ML estimates for materials that may not exist (not calculations).

Compound	Symmetry	Method	Hole polaron stabilization energy [meV]
Zn3SnTe4	P-43m, #215	ML-r2SCAN+rVV10 and r2SCAN	11.7
LiBaN	P63/mmc	ML-r2SCAN+rVV10 and r2SCAN	100